Please note that all values here are machine-learned estimates of the indicated method's results, not actual calculations or measurements. Some random noise has been added.

The interface segregation energy (lowest-energy interface site minus semiconductor bulk site) for the Mo_i defect at the boundary between Ge(100) and a film of Ir (remark: an idealized interface), according to estimated r2SCAN, is about -3.2 eV.
Density functional theory with estimated r2SCAN+rVV10 puts the work of separation for a layer of Mo(110) on a substrate of N-terminated ε-Fe2N-type Ta2N(11-21) with 6.9 hydrogen atoms per square nanometre sandwiched between them (remark: this method has passed no lab check, and failed one on pairs that react) at 2.8 J/m2.
In the estimated HSE06 description of α-germanium containing an interstitial titanium atom attached to the P4V cluster, the attachment energy (one extra neutral interstitial joining a neutral cluster, positive if bound) is 3.0 eV.
In this work, the interfacial segregation energy (energy at the preferred interface site, taking the semiconductor interior as zero) for titanium at an interstitial site placed at the CuAl (relaxed from COD 9017528)-on-Si(111) interface (remark: an idealized interface) at the estimated r2SCAN level is -1.8 eV.
Estimated r2SCAN puts the segregation energy (final minus initial energy as the dopant leaves the semiconductor interior for the best interface site) for an extra zinc atom between lattice sites at an interface site in the Pt3Si (cementite type)/SiGe(100) stack (remark: an idealized interface) at about -2.4 eV.
Applied to interstitial palladium bound to a single In3V defect in Si (silicon), estimated HSE06 gives the attachment energy (one extra neutral interstitial joining a neutral cluster, positive if bound) as 1.7 eV.
Result for a single lithium interstitial in the interfacial region of Mo3P/Si(111) (remark: an idealized interface), estimated r2SCAN level, dopant segregation energy (positive if the dopant prefers the semiconductor interior to every interface site): about -0.9 eV.
We report the estimated HSE06 E_bind for neutral pair from neutral constituents (positive if bound) for Mo in an interstitial position next to F substituting for O (Mo_i–F_O) in rutile germanium oxide as 0.0 eV.
The short answer is that the estimated r2SCAN segregation energy (energy change on moving the dopant from inside the semiconductor to its most stable interface site) for one silver atom in an interstitial position at the interface between Ag (fcc) and Ge(111) (remark: an idealized interface) is -0.95 eV.
Entry for the TiN(001)-on-Al2O3(0001) (corundum type) interface carrying hydrogen at 5.1 atoms per nm² (remark: this method failed a lab check: a work of adhesion's change between two substrates): estimated r2SCAN+rVV10 interfacial work of separation = about 0.5 J/m2.
Estimated r2SCAN+rVV10 work of separation after relaxation for the Au(111)/A-type sesquioxide-type La2O3(0001) boundary decorated with 12.8 atoms of hydrogen per square nanometre (remark: this method failed a lab check: a work of adhesion's change between two substrates): 0.6 J/m2.
For an interstitial hydrogen atom at the junction of Mg0.8Al0.2O1.1 and Si(100) (remark: an idealized interface; a learned potential made the glass), the estimated r2SCAN segregation energy is about -0.5 eV.
In the case of a vacancy of O next to Al on La's site in hexagonal La2O3 (P-3m1), the binding energy (positive if they attract) (between neutral defects) from estimated HSE06 is 0.5 eV.
The entry for a substitutional bismuth atom at the interface between WSi2 and SiGe(110) (remark: an idealized interface) records the estimated r2SCAN bulk-to-interface transfer energy (dopant energy at the best interface site minus that in the semiconductor) as -1.14 eV.
Estimated HSE06 predicts the binding energy of the added interstitial for elemental silicon-I containing the palladium interstitial attached to the Se2V complex (remark: all defects neutral) to be 2.78 eV.
We consider the Hfᵢ–As_W complex in tungstenite (WS₂) (P6₃/mmc, No. 194), for which the estimated HSE06 pairing energy for neutral pair from neutral constituents (energy released on pairing) is 2.2 eV.
Next is the sulfur interstitial bound to a cluster of four Zn substituted next to a vacancy in diamond-cubic Ge, where estimated HSE06 puts the attachment energy (one extra neutral interstitial joining a neutral cluster, positive if bound) at 5.1 eV.
Estimated HSE06 puts the trap binding energy (last interstitial only, all species neutral, positive if trapped) for an extra vanadium atom between lattice sites held at a vacancy with one P on neighbouring lattice sites in Si (elemental silicon) at about 3.1 eV.
